Values estimated by a neural network for possibly hypothetical materials:

Ba2WO5 (C2, no. 5), (20-1) face, from the bulk band edges by ML-HSE06 → ionization energy 5.51 eV